Approximate values: calculated results with some random noise added.

Note on the 2D heterostructure MoSSe/ZrSe2 (remark: this method failed a lab check: barrier for holes): valence band offset (bottom layer relative to the top layer) with approximate r²SCAN+rVV10 with HSE06 band edges is about -0.50 eV.
Approximate r²SCAN+rVV10 with HSE06 band edges predicts the valence band offset (bottom layer relative to the top layer) for the 2D heterostructure CF/WSi2N4 (remark: this method failed a lab check: barrier for holes) to be 3.3 eV.
For MoSi2N4 on GeSe (remark: this method failed a lab check: barrier for holes), the valence band offset (bottom layer relative to the top layer) at the approximate r²SCAN+rVV10 with HSE06 band edges level of theory is about 1.0 eV.
For the valence band offset (bottom layer relative to the top layer) of WTe2 on Mo0.75W0.25Se2 (remark: this method failed a lab check: barrier for holes), approximate r²SCAN+rVV10 with HSE06 band edges yields -0.3 eV.
Property: valence band offset (bottom layer relative to the top layer); system: the 2D heterostructure CdBr2/PbI2 (remark: this method failed a lab check: barrier for holes); approximate r²SCAN+rVV10 with HSE06 band edges value: 1.03 eV.
Here the valence band offset (bottom layer relative to the top layer) for the 2D heterostructure BiOCl/GeBi2Te4 (remark: this method failed a lab check: barrier for holes) is given by approximate r²SCAN+rVV10 with HSE06 band edges as about 2.55 eV.
The table lists the approximate r²SCAN+rVV10 with HSE06 band edges valence band offset (bottom layer relative to the top layer) for GaSe on PdSe2 (remark: this method failed a lab check: barrier for holes) as about 0.39 eV.
If you need the valence band offset (bottom layer relative to the top layer) for the 2D heterostructure MoxW1−xS2 (x = 0.75)/MoS2 (remark: this method failed a lab check: barrier for holes), approximate r²SCAN+rVV10 with HSE06 band edges gives 0.3 eV.
For the 2D heterostructure InSe/SnS (remark: this method failed a lab check: barrier for holes), approximate r²SCAN+rVV10 with HSE06 band edges gives the valence band offset (bottom layer relative to the top layer) as about 1.48 eV.
